Learned estimates of DFT results for materials that may not exist (not calculations)

Calculations on Al4C3Mo [R-3m] with ML-r2SCAN, quasi-harmonic to first order yield an average linear CTE at 300 K (r2SCAN) of 6.8 10⁻⁶/K.